Throughout this document, values are a machine-learned model's estimates of what the named functional would produce, not calculations or measurements. Some random noise has been added.

Next is N on a host lattice site at the plane of contact between Pt5Ga3 and Si(001) (remark: an idealized interface), where ML-estimated r2SCAN puts the dopant segregation energy (best interface site relative to the semiconductor interior, negative if the interface is preferred) at about -2.3 eV.
The ML-estimated r2SCAN data give the best-site segregation energy for Te on a host lattice site at the interface that Si(110) forms with ErSi (remark: an idealized interface) as -1.6 eV.
For Sn substituting for Si located at the Si(111)/ZrGe boundary (remark: an idealized interface), the ML-estimated r2SCAN interface segregation energy (referenced to the dopant inside the semiconductor, negative if the best interface site attracts it) is -0.3 eV.
Within the ML-estimated r2SCAN approximation, the segregation energy (energy change on moving the dopant from inside the semiconductor to its most stable interface site) for a single Pd interstitial at the interface that Si(001) forms with Zr5Ge3 (remark: an idealized interface) takes the value -1.7 eV.
The ML-estimated r2SCAN data give the interface segregation energy (lowest-energy interface site minus semiconductor bulk site) for the Pd interstitial at the junction of Hf5Ge3 and Si(110) (remark: an idealized interface) as -2.76 eV.
